These calculated values have been blurred a little, so none is exact.

The approximate r2SCAN prediction for the energy barrier for migration along [0 1 0] of Ti-vacancy-assisted migration of Ti-site Ga in TiO$_{2}$ (I4$_{1}$/amd, #141, anatase, q = -5) (remark: The guest and the vacancy have formal charges of one sign, so they may repel, and be kept together only by the definition) is 2.15 eV.
The approximate HSE06 value of the metastable acceptor ionization energy (−1/0) for the complex formed by N on the O site and a vacant O site (NO–VO) in ZrSiO$_{4}$ (I4$_{1}$/amd, #141) is about 3.68 eV.
Estimated valence band step from CdCl$_{2}$ to MoSi$_{2}$N$_{4}$ for the 2D heterostructure cadmium chloride/MoSi$_{2}$N$_{4}$ (remark: this method failed a lab check: barrier for holes) (approximate r2SCAN+rVV10 with HSE06 band edges): about 3.1 eV.
Here the (0/+1) level relative to the valence band maximum for the complex formed by Sc on the Si site and vanadium on the Si site in 4H-SiC is given by approximate HSE06 as 0.3 eV.
Property: (0/+1) level relative to the valence band maximum; system: the complex formed by a Si antisite on the N site and Ti on the Si site (SiN–TiSi) in β-Si$_{3}$N$_{4}$; approximate HSE06 value: about 2.48 eV.
The approximate HSE06 with spin–orbit coupling result for the conduction band step from Al$_{0.875}$Ga$_{0.125}$Sb to Al$_{0.75}$Ga$_{0.25}$Sb of Al0.875Ga0.125Sb/Al0.75Ga0.25Sb on GaSb(001) is about -0.11 eV.
Applied to F migration by the interstitial mechanism in GaN (P63mc, wurtzite, charge -1), approximate HSE06 gives the energy barrier for migration along [0 0 1] as 1.6 eV.
Property: association energy ((Zr$_{\mathrm{Sc}}$–Zr$_{\mathrm{Sc}}$)′′ from Zr$_{\mathrm{Sc}}$′ + Zr$_{\mathrm{Sc}}$′, positive means attraction); system: the complex formed by Zr on the Sc site and Zr on the Sc site (ZrSc–ZrSc) in bixbyite Sc$_{2}$O$_{3}$; approximate r2SCAN value: 0.0 eV.
Checked the approximate HSE06 barrier to long-range migration in three dimensions for Ti-vacancy-assisted migration of Ti-site Si in TiO$_{2}$ (P4$_{2}$/mnm, #136, rutile, q = -4) and got about 2.06 eV.
The predicted (+1/+3) level relative to the valence band maximum for the complex formed by Sn on the Zn site and an interstitial H atom (Sn$_{\mathrm{Zn}}$–H$_{\mathrm{i}}$) in ZnO (remark: Sn_Zn–H_i(+3) is lower with its parts further apart), using approximate PBE0, is about 1.51 eV.
